Machine-learning estimates, not calculations

compound, symmetry, system, functional, remark, result
cubic InP, F-43m, single Ta atom replacing In as a nearest neighbour of F occupying one P site, ML-HSE06, -, energy released by the reaction F_P(0) + Ta_In(0) → F_P–Ta_In(0) 0.88 eV
zinc-blende GaAs, -, empty Ga lattice site and one F atom in an interstitial position on neighbouring sites, ML-predicted HSE06, -, fixed-charge binding energy (q = -1) 1.15 eV
alpha-quartz SiO2, -, Sc-on-Si substitution in the first coordination shell of one Nb atom in place of a host Si atom, ML-estimated HSE06, -, reaction energy gain for Nb_Si(+1) + Sc_Si(-1) → Nb_Si–Sc_Si(0) 1.22 eV
baddeleyite-type HfO2, -, Mn atom at an interstitial site beside a vacant O site, estimated HSE06, shallow levels aren't counted, energy of the +4/+3 transition above the valence band top 1.98 eV
m-ZrO2, -, 1NN complex of one Li atom in place of a host Zr atom with the N_O substitutional defect, ML-estimated HSE06, shallow levels aren't counted, "0/-1 level, VBM-referenced 2.65 eV"
zinc-blende GaP, -, Na_Ga-H_i pair, ML-HSE06, -, binding energy (positive if they attract) (between neutral defects) 2.75 eV
wurtzite AlN, -, nearest-neighbour pair of B occupying one Al site and Mn on the Al sublattice, estimated HSE06, -, fixed-charge binding energy (q = 0) 0.26 eV
Si, Fd-3m, "vacancy-mediated gallium diffusion, diamond-cubic, on Si's site, paired with a vacancy of Si, charge +1", ML-r2SCAN, -, migration enthalpy 1.44 eV
In2O3, Ia-3, "N migration by the interstitial mechanism, bixbyite, charge +1", ML-predicted r2SCAN, -, migration energy 1.54 eV
La2O3, P-3m1, "diffusing Br interstitials in the +1 charge state, hexagonal", surrogate r2SCAN, -, migration energy 1.17 eV
β-Ga2O3, -, antimony in place of one gallium atom next to zinc on the gallium site, ML-estimated HSE06, -, neutral complex dissociation energy 2.84 eV
wurtzite GaN, P63mc, Mn_i defect and the C_Ga substitutional defect on neighbouring sites, surrogate HSE06, shallow levels aren't counted, transition level for +4/+3 relative to the VBM 0.31 eV
4H-SiC, -, gold substituting for carbon next to nitrogen in place of one carbon atom, estimated HSE06, -, reaction energy gain for Au_C(-2) + N_C(+1) → Au_C–N_C(-1) 1.31 eV
"crystalline InGaZnO4, with Ga and Zn ordered in rows", -, single Hf atom replacing In and the La_Ga substitutional defect on neighbouring sites, estimated HSE06, -, "binding energy, neutral complex from neutral partners 0.18 eV"
molybdenite (MoS2), P63/mmc, nearest-neighbour configuration of substitutional C on the Mo site and Li on the Mo sublattice, ML-HSE06, -, complex binding energy for total charge -2 1.08 eV
ZrSiO4, I41/amd, "N_O + V_O complex in charge state +3, zircon-type", surrogate r2SCAN, -, migration barrier 2.02 eV